Learned estimates of DFT results (not calculations)

Crystal; Space group; Theory; E_coh per atom [eV/atom]
BaNbS3; P4/mbm; ML-r2SCAN; 5.2
Cu2AgLa2; C2/m; ML-r2SCAN; 3.9
AuCuS4; P2/c; ML-r2SCAN+rVV10; 3.5
MgMnCo3Te4Rh3; C2/m; ML-r2SCAN; 4.0
In5AuY2; Amm2; ML-r2SCAN; 3.5
ordered AlCoSb2.75As1.25; P21; ML-r2SCAN+rVV10; 3.6
Ir3AlY2La4Ca8; P4mm; ML-r2SCAN; 4.0
Ga3Co4HfLa2; P-4m2; ML-r2SCAN; 4.5
V3ScZr3N7; C2/m; ML-r2SCAN; 6.6
Rh4Ir6Nb2Ti3Y10; P-4m2; ML-r2SCAN; 6.1
BaCoGa4; Pmma; ML-r2SCAN; 3.4
OsAl4; Cm; ML-r2SCAN; 4.9
Ge2BiPO7; P-1; ML-r2SCAN; 4.9
CaMgIr4; F-43m; ML-r2SCAN; 5.7
Sc2NiZnAl4; Amm2; ML-r2SCAN; 4.1
Sr4As3; I-43d; ML-r2SCAN; 3.6
SbTeSe2; P1; ML-r2SCAN; 2.6
Cu3Bi; Pmmn; ML-r2SCAN; 3.3
Si2O3F2; Cmmm; ML-r2SCAN+rVV10; 5.9
Tl16Cu7Rh(PO4)8; P1; ML-r2SCAN; 4.3
SnCoMn; Ima2; ML-r2SCAN; 3.8
NaSi2Te4; P2/m; ML-r2SCAN; 3.1
InK2Ge4As7; P21/m; ML-r2SCAN+rVV10; 3.3
Nb2Ge3PC2; I-4m2; ML-r2SCAN; 5.6